README: all listed values are machine-learned estimates of what the stated method would give and should not be cited as calculations or measurements. Some random noise has been added.

According to ML-estimated HSE06 hybrid DFT, the binding energy for neutral pair from neutral constituents (isolated defects minus complex) for a pair made of a H-on-O substitution and the Sc interstitial (H_O–Sc_i) in anatase (titanium dioxide) equals 0.9 eV.
The ML-estimated HSE06 hybrid DFT data give the complex binding energy (neutral defects, positive means attraction) for the As_O-Ca_Sr complex in tetragonal SrTiO3 as 0.3 eV.
ML-estimated HSE06 hybrid DFT puts the association energy (neutral pair from neutral constituents, energy released on pairing) for the Sb-C pair ($\mathrm{Sb_{Ti}}$–$\mathrm{C_{i}}$) in rutile TiO$_{2}$ at 0.85 eV.
In this work, the neutral binding energy (referenced to the two isolated neutral defects, positive if pairing is favoured) for Ba substituting for W and a single Sn atom replacing W on neighbouring sites in single-layer WS₂ at the ML-estimated HSE06 hybrid DFT level is about 1.06 eV.
The Eb for neutral pair from neutral constituents (energy released on pairing) that ML-estimated HSE06 hybrid DFT assigns to Pd on Ce's site next to interstitial vanadium in ceria (CeO2) (Fm-3m) is 4.0 eV.
In the case of substitutional Cr on the Mo site as a nearest neighbour of an added Cr atom on top of the layer in single-layer MoSe₂, the binding energy (drop in energy from two distant neutral defects to one neutral pair) from ML-estimated HSE06 hybrid DFT is 1.9 eV.
Question: For Fe at the Ti position next to C at the O position in antiferrodistortive STO, what is the complex binding energy for neutral pair from neutral constituents (positive if bound) in ML-estimated HSE06 hybrid DFT? Answer: about 2.5 eV.
The table lists the ML-estimated HSE06 hybrid DFT pair stabilization energy (energy saved by combining two neutral defects into a neutral complex) for one Br atom in place of a host S atom and the Nb adatom on neighbouring sites in single-layer MoS₂ as about 3.0 eV.
With exchange and correlation described by ML-estimated HSE06 hybrid DFT, the Eb (neutral defects, energy released on pairing) for Cl on N's site next to Pt on Al's site in wurtzite AlN (P63mc) is 2.8 eV.
For the B interstitial neighboring the Au interstitial in zincblende gallium antimonide, ML-estimated HSE06 hybrid DFT gives the E_bind for neutral defects (positive = bound) as about 1.47 eV.
Method: ML-estimated HSE06 hybrid DFT; property: pairing energy (neutral pair from neutral constituents, positive = bound); structure: the arsenic-carbon pair (As_O–C_O) in quartz-type GeO2; value: 2.9 eV.
With ML-estimated HSE06 hybrid DFT, the binding energy (energy cost of separating the pair) for neutral defects for a silver interstitial next to a scandium interstitial (Ag_i–Sc_i) in zinc-blende ZnSe (F-43m) is 0.47 eV.
At the ML-estimated HSE06 hybrid DFT level, the pairing energy (neutral defects, > 0 is attractive) for a Nb-on-Ga substitution neighboring a Ta-on-Ga substitution (NbGa–TaGa) in beta-Ga2O3 (No. 12) is about -0.6 eV.
For a defect pair of aluminum at an interstitial site and boron at an interstitial site in zinc-blende CdTe (F-43m), ML-estimated HSE06 hybrid DFT gives the E_bind (neutral pair from neutral constituents, positive = bound) as 1.9 eV.
[ML-estimated HSE06 hybrid DFT] The E_b (positive means attraction) for neutral pair from neutral constituents for a carbon-for-oxygen substitution next to a manganese-for-yttrium substitution in cubic Y2O3 is 3.1 eV.
The ML-estimated HSE06 hybrid DFT prediction for the Eb (positive = bound) for neutral defects of a complex of a substitutional phosphorus impurity at the oxygen site and a substitutional tellurium impurity at the oxygen site in baddeleyite (O2Zr) is 1.3 eV.
Applied to the Au–Pd complex (Au_Ti–Pd_i) in anatase titanium dioxide, ML-estimated HSE06 hybrid DFT gives the E_bind (neutral defects, positive if bound) as 2.9 eV.
